Estimates, from a fitted model

Columns: ML-estimated lattice constant a [angstroms]; ML-estimated formation enthalpy [eV/atom]; ML-estimated melting point [K]; ML-estimated polycrystalline bulk modulus [GPa]; ML-estimated volume per atom [Å³]
InIr3N (Pm-3m, no. 221): 3.912 0.01 1613 263 13.46
R-3m La1.2Sr2.7Re0.4Ru0.6O7.35: 6.72 -2.86 1923 112 14.72
Br2H12Sr7 (P-6, no. 174): 6.99 -0.93 1224 38.0 16.72
Pm-3m Pr3Fe0.05Ga0.95N0.924O0.14: 4.963 -1.01 1573 78 23.9
Pm-3m HC8I3O6: 8.58 -0.26 543 10.5 17.15
AsCaOPr (P4/nmm, no. 129): 4.280 -2.47 2035 76 21.6
I4/mmm EuAl2Br2: 4.463 -1.37 1142 28.8 27.4
P63cm Y0.58Lu0.42MnO3: 6.147 -3.02 2137 163 12.32
PrRh3B0.95Ge0.05 (Pm-3m, no. 221): 4.210 -0.68 1745 168 15.01
F-43m HoFe4Sn: 6.81 -0.21 1636 115 15.52
BeCeOSb (P4/nmm, no. 129): 4.024 -1.88 1810 80 18.99
Ba3RbRu2Te9 (P6_3/mmc, no. 194): 10.29 -0.92 1174 32.3 33.2
InOY3 (Pm-3m, no. 221): 4.736 -1.60 2020 88 21.6
P-62c Ba3Cr2TeO9: 6.019 -2.57 1938 117 13.93
HfIn0.97Sn0.03Pd2 (Fm-3m, no. 225): 6.57 -0.74 1836 144 17.33
FeLa3N (Pm-3m, no. 221): 5.917 -0.64 1224 60 24.9
BiCr2O2 (I4/mmm, no. 139): 3.844 -1.37 1491 75 14.90
EuILiO5Rb (P4/nmm, no. 129): 5.718 -2.00 1173 49.7 15.59
Er0.95In0.05ZnPO (R-3m, no. 166): 3.835 -2.07 1941 112 16.38
Co2GeZr (Fm-3m, no. 225): 6.000 -0.60 1775 173 13.70
Nb5Ru4Sb4 (I4/m, no. 87): 6.50 -0.41 1876 163 18.67
R-3m Li2ZnS2O: 4.467 -1.42 1093 55 14.83
F3KNa (Fm-3m, no. 225): 6.107 -2.49 679 30.0 15.42
P-3m1 Hf(AgSn)2: 4.375 -0.21 1146 89 20.6
CrNO3 (R-3c, no. 167): 5.600 -1.11 960 68 10.61
Ag3Al7Lu (R-3c, no. 167): 8.81 -0.23 1205 94 17.44
Au2O3Sb2Ti2 (I4/mmm, no. 139): 4.064 -1.45 1295 79 16.71
Hg2Zr (P6/mmm, no. 191): 5.026 -0.29 1300 99 20.7
Al2CrMn4Si (I4/mcm, no. 140): 5.896 -0.31 1554 129 12.79
P63/mcm Hf4.99Sc0.01Ga0.53Sn3: 8.45 -0.56 2061 118 21.2
BaMnNa2O8V2 (P-3m1, no. 164): 5.605 -2.57 1381 72 13.62
P-62m NdMgRh: 7.74 -0.59 1192 72 21.7